- cubic NaF(100) on cubic Cu3TaSe4(110): ML-r²SCAN+rVV10 interface dipole barrier -1.20 eV
- trigonal SiO2(10-10) on cubic ZnGa2O4(110): ML-r²SCAN+rVV10 interface dipole barrier 1.57 eV
- Pnnm Pd2B(010) on Fd-3m C(110): ML-r²SCAN+rVV10 interface dipole barrier -1.28 eV
- Fm-3m Tl2PtCl6(100) on Pnma CaH2(100): ML-r²SCAN+rVV10 interface dipole barrier -0.08 eV
- orthorhombic LiC(101) on half-Heusler LiZnN(110): ML-r²SCAN+rVV10 interface dipole barrier -0.63 eV
- wurtz-stannite AgCd2GaS4(100) on cubic CsPbCl3(100): ML-r²SCAN+rVV10 interface dipole barrier 1.11 eV
- rocksaline MgMoN2(0001) on orthorhombic AlGaN2(010) [wurtzite (10-10)], lattice match 2: ML-r²SCAN+rVV10 interface dipole barrier -0.86 eV
- TiSi2(111) (Fddd) on zircon-type NbBO4(110): ML-r²SCAN+rVV10 interface dipole barrier -0.85 eV
- cubic ScPtSb(110) on orthorhombic YF3(010): ML-r²SCAN+rVV10 interface dipole barrier 0.60 eV
- orthorhombic AlInN2(010) [wurtzite (10-10)] on cubic CrN(100): ML-r²SCAN+rVV10 interface dipole barrier 0.13 eV
- orthorhombic LaRh(001) on layered antiperovskite Na4OI2(001): ML-r²SCAN+rVV10 interface dipole barrier 0.77 eV
- tetragonal NbP(101) on cubic Rb2PtCl6(111): ML-r²SCAN+rVV10 interface dipole barrier -0.55 eV
- orthorhombic MgSiN2(120) on tetragonal La2Pd2O5(100): ML-r²SCAN+rVV10 interface dipole barrier 1.51 eV
- Fm-3m Na2Te(111) on F-43m GaAs(110), fit 2: ML-r²SCAN+rVV10 interface dipole barrier -0.78 eV
- SiC(110) (F-43m) on rhombohedral YOF(0001): ML-r²SCAN+rVV10 interface dipole barrier 1.70 eV
- rhombohedral CsICl2(10-11) on cubic AlP(110): ML-r²SCAN+rVV10 interface dipole barrier 0.08 eV
- tetragonal ZrO2(001) on orthorhombic PdS2(001): ML-r²SCAN+rVV10 interface dipole barrier 0.31 eV
- cubic YN(100) on zircon-type NbBO4(110): ML-r²SCAN+rVV10 interface dipole barrier -1.76 eV
- h-YInO3(11-20) on trigonal Pr2O2S(0001): ML-r²SCAN+rVV10 interface dipole barrier 0.14 eV
- cubic CsF(100) on monoclinic Li3TaO4(010): ML-r²SCAN+rVV10 interface dipole barrier -2.01 eV
- tetragonal Zn3P2(101) on cubic PbS(100): ML-r²SCAN+rVV10 interface dipole barrier 0.60 eV
- tetragonal BaSrTi2O6(100) [perovskite (110)] on tetragonal InGaP2(112) [zincblende (110)]: ML-r²SCAN+rVV10 interface dipole barrier -1.58 eV
- Fd-3m Si(100) on I41/a AgTcO4(001): ML-r²SCAN+rVV10 interface dipole barrier -0.74 eV
- tetragonal Ir3Si(001) on monoclinic Ta2O5(100): ML-r²SCAN+rVV10 interface dipole barrier -0.08 eV
- C2/m Ni3Sn4(001) on Im-3 IrP3(110), fit 3: ML-r²SCAN+rVV10 interface dipole barrier -0.16 eV
- cubic MgS(100) on cubic NbRuSb(110): ML-r²SCAN+rVV10 interface dipole barrier -0.93 eV
- CsCl-type TlCl(110) on InSe(0001) (P6_3/mmc): ML-r²SCAN+rVV10 interface dipole barrier 0.05 eV
- tetragonal FePt(001) on tetragonal BaCu2O2(001): ML-r²SCAN+rVV10 interface dipole barrier 2.24 eV
- CsCl-type PrHg(100) on cubic CaS(100), lattice match 2: ML-r²SCAN+rVV10 interface dipole barrier 1.00 eV
- bcc V(110) on orthorhombic AlGaN2(100) [wurtzite (11-20)]: ML-r²SCAN+rVV10 interface dipole barrier 1.10 eV
- Pnma NiGe(001) on Cmme Pb2OClF(010): ML-r²SCAN+rVV10 interface dipole barrier 0.14 eV
- cubic LaRu2(111) on cubic Li2Se(111): ML-r²SCAN+rVV10 interface dipole barrier 0.79 eV